The numbers that follow are not calculations or measurements: all are machine-learned estimates of what the specified method would give. Some random noise has been added.

Entry for a complex of one vacancy and three As and one Al on adjoining lattice sites in Si (remark: all defects neutral): ML-HSE06 total vacancy-dopant binding energy = 6.0 eV.
When Co substituting for Ge and Ta at an interstitial site in adjacent positions in the Ge (Fd-3m) lattice is treated with ML-HSE06, the neutral-state binding energy is 2.70 eV.
For the MgP2V cluster in silicon (remark: all defects neutral), ML-HSE06 gives the total cluster binding energy as 6.4 eV.
According to ML-HSE06, the interstitial trapping energy for an interstitial Hf atom trapped by a dopant-vacancy complex of composition B3V in silicon (remark: all defects neutral) equals about 5.0 eV.
Checked the ML-HSE06 incremental binding energy (separate cluster and interstitial minus the combined complex, all neutral) for a vacancy decorated with four Sn on adjacent substitutional sites in Ge (Fd-3m) with an extra vanadium atom between lattice sites attached and got 2.3 eV.
Applied to a defect pair in SiGe (F-43m) with Zn at a site normally held by Ge next to the S interstitial, ML-HSE06 gives the binding energy (energy released when two neutral defects form a neutral pair) as about 1.50 eV.
Result for the nearest-neighbour pair of an extra F atom between lattice sites and Se substituting for Si in Si, ML-HSE06 level, pairing energy (isolated neutral defects minus neutral pair, positive if bound): 1.7 eV.
